Estimates, from a fitted model

# ML-estimated volume per atom V₀ [Å³]; ML-estimated energy of formation [eV/atom]; ML-estimated thermal conductivity [W/(m K)]; ML-estimated Young's modulus [GPa]
Nd5Y3O12 is 15.74 -3.81 3.75 157
Cl$_5$FeH$_2$SRb$_2$ is 24.1 -1.33 0.85 18.9
KYSe2 (R-3m) is 28.6 -2.02 3.28 62
MnH6B5OCl3 is 13.10 -0.70 1.72 23.0
Ge$_6$H$_{12}$Hg$_2$B$_2$Cl$_6$O is 17.20 -0.47 0.78 17.1
KInF$_6$ is 15.40 -2.29 1.93 26.7
Ba$_{2.88}$Zn$_{0.12}$RhC$_3$N$_3$ is 20.8 -0.64 1.78 55
KPrP$_2$S$_6$ is 23.7 -1.19 0.90 37.3